{"formula": "Cd2In2Te5", "sg": "P-3m1", "xc": "ML-r²SCAN+rVV10", "remark": "without LO-TO splitting", "highest zone-center phonon [cm⁻¹]": 185}